Estimates, from a fitted model

Columns: ML-estimated mean atomic volume [Å³]; ML-estimated formation enthalpy per atom [eV/atom]
UOCd 17.8 -1.7
SnFe2U 16.8 -0.18
Cs2Sb6UZn3 (Fmmm) 31 -0.45